CaBr2 (Pnnm), (120) surface
functional: ML-r²SCAN
surface energy: 0.24 J m-2

rhombohedral At18I6MgNi3Pu4 (No. 148)
functional: ML-r²SCAN+U+rVV10
modulus of rigidity: 7.8 GPa

orthorhombic Bi2CrK9O18Sb4Sc2 (No. 38), (010) face
functional: ML-r²SCAN
surface energy: 0.44 J m-2

orthorhombic Ca2H4Pt (No. 59)
functional: ML-GGA-PBEsol
modulus of rigidity: 29.5 GPa

monolayer h-BN on Ag(110)
functional: ML-r²SCAN+rVV10 with HSE06 band edges
remark: this method failed a lab check
electron Schottky barrier: 2.31 eV

Sn3Ca on amorphous Al2O3
functional: ML-r²SCAN
remark: a learned potential made the glass
work of separation with slabs frozen at the interface geometry: 1.31 J m-2

cubic PbTe(100) with a cubic Ag(111) overlayer, lattice match 2
functional: ML-r²SCAN+rVV10
remark: this method failed a lab check
W_sep: 0.94 J m-2

monoclinic Al9Cu7Mg3Pt5 (No. 12)
functional: ML-r²SCAN
plasma frequency: 4.90 eV